Surrogate-model predictions

[ML-estimated HSE06] 4H-SiC, Be on Si's site next to Li on Si's site: binding energy (positive if they attract) (Fermi level at the valence band's top) = 0.85 eV
[estimated HSE06] wurtzite GaN (space group P63mc), nearest-neighbour pair of the Sr_Ga substitutional defect and substitutional Y on the Ga site: energy released by the reaction Sr_Ga(-1) + Y_Ga(0) → Sr_Ga–Y_Ga(-1) = -0.06 eV